ML-r²SCAN predicts that a crystalline ZrC/Al2O3 gate stack (remark: a learned potential made the glass; this method failed a lab check) has an effective gate work function φm,eff of 4.32 eV.
ML-r²SCAN predicts that a largely disordered BeW/Al2O3 gate stack, with 2 interfacial O atoms per nm² (remark: a learned potential made the glass; this method failed a lab check) has an effective gate work function φm,eff of 4.19 eV.
ML-r²SCAN gives a largely disordered La3Ir/HfSiO4 gate stack (remark: a learned potential made the glass; this method failed a lab check) an effective gate work function φm,eff of 3.63 eV.
ML-r²SCAN gives a ScMo/Al2O3 gate stack (remark: a learned potential made the glass; this method failed a lab check) an effective gate work function φm,eff of 3.44 eV.
ML-r²SCAN gives a Sn3Ta/SiO2 gate stack (remark: a learned potential made the glass; this method failed a lab check) an effective gate work function φm,eff of 4.29 eV.
ML-r²SCAN predicts that Cd3Zn on amorphous Al2O3 (remark: a learned potential made the glass; this method failed a lab check) has an effective gate work function φm,eff of 3.81 eV.
ML-r²SCAN predicts that a crystalline Ba3TiN4/HfO2 gate stack, with 2 interfacial O atoms per nm² (remark: a learned potential made the glass; this method failed a lab check) has an effective gate work function φm,eff of 3.62 eV.
ML-r²SCAN predicts that an Al3La/SiO2 gate stack (remark: a learned potential made the glass; this method failed a lab check) has an effective gate work function φm,eff of 3.31 eV.